Estimated by a model fitted to DFT

estimated DFT-HSE06 gives a substitutional Fe impurity at the Al site complexed with a substitutional B impurity at the Al site in aluminum arsenide a binding energy (positive if they attract) (between neutral defects) of 0.08 eV.

surrogate DFT-HSE06 predicts that a Cl interstitial defect complexed with a substitutional Cl impurity at the C site in zinc-blende silicon carbide has a binding energy (positive if they attract) (Cl_C(+3) + Cl_i(+1) → Cl_C–Cl_i(+4)) of -1.25 eV.

ML-estimated DFT-r2SCAN gives vacancy-assisted diffusion of substitutional K on W sites in tungsten a migration barrier of 2.13 eV.

ML-estimated DFT-r2SCAN gives vacancy-assisted diffusion of substitutional Zr on Zn sites in zinc sulfide (F-43m, #216) (zinc-blende, net charge 0) a migration barrier of 1.65 eV.